Estimated by a model fitted to DFT

With surrogate r²SCAN+rVV10, we obtain for PdSi (011) [Pnma] on NbB (111) [Cmcm] a work of separation of 3.4 J/m².
With surrogate r²SCAN+rVV10, we obtain for ScRh3 (111) [Pm-3m] on Bi2Se3 (0001) [R-3m] (remark: this method failed a lab check: work of separation) a work of separation of 1.6 J/m².
With surrogate r²SCAN+rVV10, we obtain for P6/mmm LaCu2(0001) on P63/mcm Zr5Al3C(0001) a work of separation of 3.1 J/m².
With surrogate r²SCAN+rVV10, we obtain for C (100) [Fd-3m] on BaSnF6 (01-12) [R-3] a work of separation of 0.4 J/m².
With surrogate r²SCAN+rVV10, we obtain for InSe (0001) [P63/mmc] on Ba2NF (01-12) [R-3m] a work of separation of 0.5 J/m².
Calculations on Co2Si (100) [Pnma] on MoSi2 (001) [I4/mmm] with surrogate r²SCAN+rVV10 yield a work of separation of 5.1 J/m².
Calculations on BaBiO3 (010) [C2/m] on CaO (100) [Fm-3m] with surrogate r²SCAN+rVV10 yield a work of separation of 0.9 J/m².
With surrogate r²SCAN+rVV10, we obtain for Pm-3m MgAg(111) on Fm-3m CaO(100) (remark: this method failed a lab check: work of separation) a work of separation of 0.8 J/m².
Calculations on Pm-3m Cu3Au(111) on P-3m1 CaZn2P2(0001) with surrogate r²SCAN+rVV10 (remark: this method failed a lab check: work of separation) yield a work of separation of 1.5 J/m².
With surrogate r²SCAN+rVV10, we obtain for Re (0001) [P63/mmc] on K2PtCl6 (100) [Fm-3m] (remark: this method failed a lab check: work of separation) a work of separation of 0.5 J/m².
With surrogate r²SCAN+rVV10, we obtain for Sr2TiO4 (001) [I4/mmm] on Pr2O2S (01-11) [P-3m1] a work of separation of 1 J/m².
With surrogate r²SCAN+rVV10, we obtain for Pmmn Ag3Sn(100) on Fm-3m SrF2(110) (remark: this method failed a lab check: work of separation) a work of separation of 0.4 J/m².